Properties predicted by machine learning (not simulated directly):

crystal	method	remark	result
Al0.8125Ga0.1875As0.875P0.125/In0.6875Ga0.3125As0.0625P0.9375 heterojunction, strained to AlP0.75Sb0.25 (001)	ML-HSE06 + SOC	this method failed a lab check	valence band offset Ev(Al0.8125Ga0.1875As0.875P0.125) − Ev(In0.6875Ga0.3125As0.0625P0.9375) -0.16 eV
Ga0.5In0.5P/Al0.75Ga0.25As0.125P0.875 heterojunction, strained to Si0.75Ge0.25 (001)	ML-HSE06 + SOC	this method failed a lab check	valence band offset Ev(In0.5Ga0.5P) − Ev(Al0.75Ga0.25As0.125P0.875) 0.45 eV
Al0.375Ga0.625As0.25Sb0.75/Ga0.875In0.125Sb heterojunction, strained to GaSb (001)	ML-HSE06 + SOC	this method failed a lab check	valence band offset Ev(Al0.375Ga0.625As0.25Sb0.75) − Ev(In0.125Ga0.875Sb) -0.26 eV
Zn0.125Cd0.875S0.875Te0.125/In0.4375Al0.5625As0.875Sb0.125 heterojunction, strained to InP (001)	ML-HSE06 + SOC	this method failed a lab check	valence band offset Ev(Zn0.125Cd0.875S0.875Te0.125) − Ev(In0.4375Al0.5625As0.875Sb0.125) -0.89 eV
Cd0.8125Zn0.1875Se/Al0.875In0.125As heterojunction, strained to InAs (001)	ML-HSE06 + SOC	this method failed a lab check	valence band offset Ev(Zn0.1875Cd0.8125Se) − Ev(In0.125Al0.875As) -0.66 eV
Sn0.09375Ge0.90625/GaSb0.25As0.75 heterojunction, strained to GaAs (110)	ML-HSE06 + SOC	this method failed a lab check	valence band offset Ev(Ge0.90625Sn0.09375) − Ev(GaAs0.75Sb0.25) 0.40 eV
In0.125Al0.1875Ga0.6875As0.5625P0.4375/Al0.75In0.25P heterojunction, strained to GaAs (001)	ML-HSE06 + SOC	this method failed a lab check	valence band offset Ev(In0.125Al0.1875Ga0.6875As0.5625P0.4375) − Ev(In0.25Al0.75P) 0.56 eV
GaP0.8125As0.1875/Ga0.0625Al0.9375As heterojunction, strained to GaAs (001)	ML-HSE06 + SOC	this method failed a lab check	valence band offset Ev(GaAs0.1875P0.8125) − Ev(Al0.9375Ga0.0625As) 0.33 eV
Cd0.5Mg0.5S0.9375Te0.0625/Ga0.625Al0.375Sb heterojunction, strained to InP (110)	ML-HSE06 + SOC	this method failed a lab check	valence band offset Ev(Cd0.5Mg0.5S0.9375Te0.0625) − Ev(Al0.375Ga0.625Sb) -2.21 eV
Al0.4375In0.5625As/Al0.8125Ga0.1875As0.625Sb0.375 heterojunction, strained to AlAs (001)	ML-HSE06 + SOC	this method failed a lab check	valence band offset Ev(In0.5625Al0.4375As) − Ev(Al0.8125Ga0.1875As0.625Sb0.375) -0.26 eV
ZnS/Mg0.6875Hg0.3125S heterojunction, strained to Ge (110)	ML-HSE06 + SOC	this method failed a lab check	valence band offset Ev(ZnS) − Ev(Hg0.3125Mg0.6875S) 0.31 eV
GaP0.1875As0.8125/Ge0.5Si0.5 heterojunction, strained to AlAs (001)	ML-HSE06 + SOC	this method failed a lab check	valence band offset Ev(GaAs0.8125P0.1875) − Ev(Si0.5Ge0.5) -0.25 eV
InP0.375As0.625/Ga0.5In0.5As heterojunction, strained to InSb (110)	ML-HSE06 + SOC	this method failed a lab check	valence band offset Ev(InAs0.625P0.375) − Ev(In0.5Ga0.5As) -0.23 eV
Cd0.375Zn0.625S/Ge heterojunction, strained to Si0.5Ge0.5 (001)	ML-HSE06 + SOC	this method failed a lab check	valence band offset Ev(Zn0.625Cd0.375S) − Ev(Ge) -2.05 eV
Ga0.875Al0.125As/InP heterojunction, strained to GaAs (001)	ML-HSE06 + SOC	this method failed a lab check	valence band offset Ev(Al0.125Ga0.875As) − Ev(InP) 0.22 eV
InP/GaP0.6875As0.3125 heterojunction, strained to In0.4375Ga0.5625P (001)	ML-HSE06 + SOC	this method failed a lab check	valence band offset Ev(InP) − Ev(GaAs0.3125P0.6875) -0.07 eV